A fitted model's guesses for possibly hypothetical materials:

* In0.125Al0.625Ga0.25N/Al0.125Ga0.875N on GaN(0001): ML-HSE06 with spin–orbit coupling (remark: this method failed a lab check) electron barrier from the first layer into the second -0.18 eV
* Zn<sub>0.5</sub>Cd<sub>0.5</sub>S/GaAs<sub>0.8125</sub>Sb<sub>0.1875</sub> heterostructure, coherently strained to (110)-oriented MgS<sub>0.9375</sub>Te<sub>0.0625</sub>: ML-HSE06 with spin–orbit coupling (remark: this method failed a lab check) electron barrier from the first layer into the second 0.24 eV
* In0.1875Ga0.8125As/In0.5Al0.5As on GaAs(001): ML-HSE06 with spin–orbit coupling (remark: this method failed a lab check) electron barrier from the first layer into the second 0.31 eV
* In<sub>0.125</sub>Al<sub>0.875</sub>Sb/In<sub>0.8125</sub>Ga<sub>0.1875</sub>As heterostructure, coherently strained to (001)-oriented InP: ML-HSE06 with spin–orbit coupling (remark: this method failed a lab check) electron barrier from the first layer into the second -0.98 eV
* In0.5Ga0.5Sb/In0.75Ga0.25As on InP(001): ML-HSE06 with spin–orbit coupling (remark: this method failed a lab check) electron barrier from the first layer into the second -0.72 eV
* In0.875Al0.125As0.5P0.5/GaAs0.1875Sb0.8125 on InP(001): ML-HSE06 with spin–orbit coupling (remark: this method failed a lab check) electron barrier from the first layer into the second 0.46 eV
* In<sub>0.875</sub>Ga<sub>0.125</sub>As/In<sub>0.6875</sub>Al<sub>0.125</sub>Ga<sub>0.1875</sub>As heterostructure, coherently strained to (001)-oriented In<sub>0.875</sub>Al<sub>0.125</sub>As: ML-HSE06 with spin–orbit coupling (remark: this method failed a lab check) electron barrier from the first layer into the second 0.18 eV
* GaAs<sub>0.0625</sub>Sb<sub>0.9375</sub>/Al<sub>0.9375</sub>Ga<sub>0.0625</sub>As heterostructure, coherently strained to (001)-oriented GaAs: ML-HSE06 with spin–orbit coupling (remark: this method failed a lab check) electron barrier from the first layer into the second -0.05 eV
* GaAs0.875P0.125/Al0.5625Ga0.4375As0.75P0.25 on Al0.625Ga0.375As(001): ML-HSE06 with spin–orbit coupling (remark: this method failed a lab check) electron barrier from the first layer into the second 0.14 eV
* In0.1875Al0.125Ga0.6875As/In0.5Al0.5P on InP(001): ML-HSE06 with spin–orbit coupling (remark: this method failed a lab check) electron barrier from the first layer into the second 0.39 eV
* In<sub>0.25</sub>Ga<sub>0.75</sub>As<sub>0.6875</sub>Sb<sub>0.3125</sub>/In<sub>0.75</sub>Al<sub>0.25</sub>As<sub>0.75</sub>P<sub>0.25</sub> heterostructure, coherently strained to (001)-oriented InP: ML-HSE06 with spin–orbit coupling (remark: this method failed a lab check) electron barrier from the first layer into the second 0.08 eV
* Zn<sub>0.8125</sub>Cd<sub>0.1875</sub>S/GaAs<sub>0.125</sub>P<sub>0.875</sub> heterostructure, coherently strained to (001)-oriented ZnS<sub>0.9375</sub>Se<sub>0.0625</sub>: ML-HSE06 with spin–orbit coupling (remark: this method failed a lab check) electron barrier from the first layer into the second 0.18 eV
* Cd<sub>0.25</sub>Zn<sub>0.75</sub>O/In<sub>0.1875</sub>Al<sub>0.8125</sub>N heterostructure, coherently strained to (0001)-oriented ZnO: ML-HSE06 with spin–orbit coupling (remark: this method failed a lab check) electron barrier from the first layer into the second 1.25 eV
* Al<sub>0.8125</sub>Ga<sub>0.1875</sub>P/germanium heterostructure, coherently strained to (110)-oriented Ge: ML-HSE06 with spin–orbit coupling (remark: this method failed a lab check) electron barrier from the first layer into the second 0.16 eV
* In<sub>0.4375</sub>Ga<sub>0.5625</sub>As<sub>0.5</sub>P<sub>0.5</sub>/Hg<sub>0.0625</sub>Cd<sub>0.8125</sub>Mg<sub>0.125</sub>S<sub>0.8125</sub>Se<sub>0.1875</sub> heterostructure, coherently strained to (001)-oriented InP<sub>0.9375</sub>Sb<sub>0.0625</sub>: ML-HSE06 with spin–orbit coupling (remark: this method failed a lab check) electron barrier from the first layer into the second -0.11 eV
* Si0.59375Ge0.40625/Si0.28125Ge0.71875 on Si0.25Ge0.75(001): ML-HSE06 with spin–orbit coupling (remark: this method failed a lab check) electron barrier from the first layer into the second 0.32 eV